Estimates, from a fitted model

For each compound: ML-estimated shear modulus G [GPa]; ML-estimated Debye characteristic temperature [K]; ML-estimated thermal conductivity [W/(m K)]; ML-estimated formation enthalpy per atom [eV/atom]; ML-estimated melting point [K]
trigonal Mg0.94Mn0.06O2H2 (P-3m1) | 37 566 11 -1.9 988
TaCr2PO8 | 90 555 4.4 -2.6 1967
LiAlSi3O8 | 44 609 3.0 -3.2 1573
CsBaF3 | 16 220 1.5 -3.6 1282
Lu0.74Yb0.26PO4 | 69 486 5.7 -3.3 1975
cubic LaNbV (Im-3m) | 22 179 6.4 0.08 1385
LiMgF3 | 52 634 6.8 -3.6 1185
Al2Fe3Ge3O12 (Ia-3d) | 80 605 4.1 -2.2 1692
Ti3Zn0.9Ge0.1C2 | 110 659 24 -0.80 2151
orthorhombic Bi0.92Pt0.08 (Cmce) | 13 116 6.9 -0.05 574
Zn2Si | 51 413 9 -0.06 991
As3Fe2NaO12Zn | 42 449 3.4 -1.7 1215
WNbV | 67 324 50 -0.04 2472
Ag0.6Ge0.4 (P63/mmc) | 25 221 27 0.07 778
Fe0.92Ni0.08 | 70 426 55 0.00 1625
Mo5OB2 | 130 496 27 -0.57 2304
MgSiRh2O6 | 80 545 7.3 -2.0 1676
CoPd2Sn | 50 276 38 -0.35 1394
PbMoW | 62 241 14 0.27 1707
GdN2 (I4/mmm) | 79 398 9 -1.0 1866
Li4Hf3Cr2Se6O26 | 38 384 2.1 -1.9 1284
ScGa2F9 | 38 421 4.2 -3.4 1122
CaSr5 | 5.8 149 39 -0.01 917
RbSrMn3P3 | 27 283 3.2 -0.78 1454